Neural-network predictions for known or invented materials (not calculations):

Q: What does ML-DFT (r2SCAN) give for non-crystalline Al–Hf–Pb–O (17.5 at.% Al, 13.6 at.% Hf, 7.8 at.% Pb and 61.2 at.% O) (remark: a learned potential made the glass)?
A: The static dielectric constant is 15.1.

Q: What does ML-DFT (r2SCAN) give for BiFe3S6 in P1?
A: The mean electron effective mass is 3.7 m_e.

Task: estimate the ML-DFT (r2SCAN) result for LuVRh2SbAs in P-4m2.
Answer: shear modulus 54 GPa

Q: What does ML-DFT (r2SCAN) give for MnScGaSe4 in Pnma, No. 62 (300 K)?
A: The isotopically pure lattice thermal conductivity is 2.09 W/(m K).

Q: What does ML-r2SCAN+rVV10 give for TiTaS4 in P63/mmc, No. 194?
A: The bulk modulus is 46.1 GPa.

Q: What does ML-DFT (r2SCAN) give for Ca2SeI2 in R-3m, No. 166?
A: The bulk modulus is 14.0 GPa.

Task: estimate the ML-r2SCAN+rVV10 result for non-crystalline Nb–La–O (23.5 at.% Nb, 7 at.% La and 69.4 at.% O) (remark: a learned potential made the glass).
Answer: formation energy -3.08 eV/atom

Q: What does ML-r2SCAN+rVV10 give for the NdTaGe2 (010) surface in Pnma, No. 62?
A: The surface energy is 1.43 J/m2.